Learned estimates of DFT results:

ML-r²SCAN+rVV10 predicts that Pb$_{2}$CdS$_{2}$Cl$_{2}$ in No. 12 has a predicted direct band gap deformation potential ∂E$_{g}$,dir/∂ln V of 1.47 eV. ML-r²SCAN+rVV10 predicts that monoclinic NbH₈BAgN₂O in C2/c has a predicted direct band gap deformation potential ∂E$_{g}$,dir/∂ln V of 0.76 eV. ML-r²SCAN gives LaInWO$_{6}$ in No. 163 a predicted direct band gap deformation potential ∂E$_{g}$,dir/∂ln V of -1.19 eV. ML-r²SCAN predicts that NbO(AsO$_{4}$) in No. 62 has a predicted direct band gap deformation potential ∂E$_{g}$,dir/∂ln V of -3.16 eV. ML-r²SCAN+rVV10 predicts that YAgSSe in No. 35 has a predicted direct band gap deformation potential ∂E$_{g}$,dir/∂ln V of 0.28 eV. ML-r²SCAN gives phenakite-type Li$_{2}$SeO$_{4}$ a predicted direct band gap deformation potential ∂E$_{g}$,dir/∂ln V of -2.17 eV. ML-r²SCAN+U gives CoCrWO$_{6}$ in No. 102 a predicted direct band gap deformation potential ∂E$_{g}$,dir/∂ln V of 1.00 eV. ML-r²SCAN+U predicts that Mg$_{3}$Zn$_{5}$Cd$_{2}$Pt$_{5}$O$_{20}$ in No. 8 has a predicted direct band gap deformation potential ∂E$_{g}$,dir/∂ln V of -1.99 eV. ML-r²SCAN predicts that Sc4NbO8 in C2/m has a predicted direct band gap deformation potential ∂E$_{g}$,dir/∂ln V of 1.38 eV. ML-r²SCAN predicts that YAlAg2Te2O8 in P-3m1 has a predicted direct band gap deformation potential ∂E$_{g}$,dir/∂ln V of 2.45 eV. ML-r²SCAN+U predicts that RbMoO(AsO$_{4}$)Cl in No. 129 has a predicted direct band gap deformation potential ∂E$_{g}$,dir/∂ln V of 0.01 eV. ML-r²SCAN predicts that BaMnSn$_{2}$S$_{6}$ in No. 15 has a predicted direct band gap deformation potential ∂E$_{g}$,dir/∂ln V of -0.27 eV. ML-r²SCAN+rVV10 predicts that ZrSnSi$_{2}$Se$_{6}$ in No. 163 has a predicted direct band gap deformation potential ∂E$_{g}$,dir/∂ln V of 2.83 eV. ML-r²SCAN+rVV10 gives K$_{5}$Te$_{2}$Br in No. 140 a predicted direct band gap deformation potential ∂E$_{g}$,dir/∂ln V of -2.70 eV. ML-r²SCAN predicts that EuDy$_{2}$S$_{4}$ in No. 62 (remark: 4f levels left out) has a predicted direct band gap deformation potential ∂E$_{g}$,dir/∂ln V of 1.98 eV.